Estimated by a model fitted to DFT

According to ML-predicted r2SCAN+rVV10, cubic LaRu2 (100)/tetragonal AlInAs2 (001) [zincblende (100)] (remark: this method failed a lab check: work of separation) has an interface separation energy of 2.17 J m⁻².
According to ML-predicted r2SCAN+rVV10, cubic HoTl (111)/hexagonal K3Sb (0001) (remark: this method failed a lab check: work of separation) has an interface separation energy of 0.77 J m⁻².